At the ML-r²SCAN+U and HSE06 level, MgSnS3 [R-3] shows an electronic permittivity of 6.14.
At the ML-r2SCAN level, orthorhombic CdZn2Tl3Tb3Te9 [Cmcm] shows an electronic permittivity by r2SCAN of 9.4.